Cr8Fe3MgO16 [P-4m2] (T = 300 K) was studied in ML-r2SCAN, where its phonon thermal conductivity of the isotopically pure crystal equals 19.3 W m⁻¹ K⁻¹.
Rb3K5Cs2Se5 [P2_1] was studied in ML-r2SCAN+rVV10, where its isotopically pure average lattice thermal conductivity at 300 K (r2SCAN, BTE) equals 0.47 W m⁻¹ K⁻¹.
Within ML-r2SCAN, MgTcO3 [Pnma] (at 300 K) is found to have a phonon thermal conductivity of the isotopically pure crystal of 4.7 W m⁻¹ K⁻¹.
SrSi4O9 [Ima2] (at 300 K) was studied in ML-r2SCAN+U, where its phonon thermal conductivity of the isotopically pure crystal equals 3.05 W m⁻¹ K⁻¹.